Rough figures, taken from calculations and perturbed at random.

With exchange and correlation described by approximate HSE06 with spin–orbit coupling, the band offset VBM(ZnS₀.₆₂₅Te₀.₃₇₅) − VBM(Zn₀.₁₈₇₅Mg₀.₈₁₂₅S) for ZnS0.625Te0.375/Zn0.1875Mg0.8125S on GaAs(001) is about 1.90 eV.
Note that the approximate HSE06 with spin–orbit coupling band offset VBM(Al₀.₉₃₇₅Ga₀.₀₆₂₅Sb) − VBM(GaSb) for the interface of Al₀.₉₃₇₅Ga₀.₀₆₂₅Sb with GaSb grown on Al₀.₉₃₇₅Ga₀.₀₆₂₅Sb(001) is about -0.33 eV.
The predicted band offset VBM(InAs) − VBM(GaAs₀.₂₅Sb₀.₇₅) for the interface of InAs with GaAs₀.₂₅Sb₀.₇₅ grown on InAs(001), using approximate HSE06 with spin–orbit coupling, is about -0.4 eV.
Method: approximate HSE06; property: association energy (E_F = E_v + E_g/2, isolated defects minus complex); structure: the Na–vacancy complex (Na_{Ca}–V_{F}) in CaF₂ (Fm3̄m, No. 225); value: 0.5 eV.
Evaluating the electron SBH shift for wide sample 4 of the Si/amorphous Ti₀.₅₀Si₀.₅₀ interface with B in place of Si at site 5 of layer 1 (surrounded by 3 Ti and 2 Si) with approximate HSE06 with spin–orbit coupling gives 0.10 eV.
We consider the Sc–Ga complex (Sc_{Ga}–Gaᵢ) in wurtzite GaN (remark: Sc_Ga–Ga_i(+3) has rearranged away from the named sites; Sc_Ga–Ga_i(+1) has rearranged away from the named sites), for which the approximate HSE06 (3+/+) defect level above the top of the valence band is about 2.87 eV.
Going by approximate r²SCAN, the E(Al site, bulk In₀.₅Al₀.₅As) − E(main interface site) for Mn in place of Al or In at the interface of In0.5Al0.5As on InP(001) (1.43×10¹⁴ per cm²) should be 0.0 eV.
The approximate HSE06 with spin–orbit coupling result for the segregation energy ΔE_seg vs. bulk of B for Si in plane 2 (site 5, with 4 Si as neighbours) at a contact of amorphous Ti0.50Si0.50 on Si, wide sample 6 is -0.68 eV.
At the approximate r²SCAN level, the (3+/+) defect level above the top of the valence band for the Be–S complex (Be_{Ga}–S_{O}) in monoclinic Ga₂O₃ is 0.8 eV.
If you need the segregation energy relative to bulk germanium for Tl in place of Ge or Si at the interface of Si0.5Ge0.5 on Ge(001) (1.55×10¹⁴ per cm²) (remark: the alloy is an ordered stand-in), approximate r²SCAN gives about 0.07 eV.
Based on approximate r2SCAN+rVV10 with HSE06 band edges, the band offset CBM(LaYO₃) − CBM(MgSiAs₂) for the orthorhombic LaYO₃(110)/tetragonal MgSiAs₂(100) heterojunction is estimated at about 1.74 eV.
